These calculated values have been blurred a little, so none is exact.

For the metastable transition level ε(2-/-) measured from the VBM of the O_As-Be_Ga associate in GaAs (remark: the host may rearrange around Be_Ga–O_As(-2)), approximate HSE06 hybrid DFT yields 1.09 eV.
According to approximate r2SCAN meta-GGA, the lowest total energy found for defects 4.56 Å apart minus that of the nearest pair in the +2 charge state for the Ga_Zn-Ga_Zn associate in ZnO equals -0.55 eV.
For the 3D migration barrier for Ag_i diffusion in GaSb (q=+1), the approximate HSE06 hybrid DFT value is 0.4 eV.
The approximate r2SCAN meta-GGA prediction for the transition level ε(0/2+) measured from the VBM of interstitial O next to interstitial O in 4H-SiC (P63mc) (remark: O_i–O_i(+2) can rearrange into a lower defect) is 0.0 eV.
Density functional theory with approximate r2SCAN meta-GGA puts the partition energy in Al0.25Ga0.75As relative to GaAs for Sc substituting for Al or Ga at the Al0.25Ga0.75As/GaAs(001) interface (1.56 × 10¹⁴ atoms per square centimeter) at about -0.07 eV.
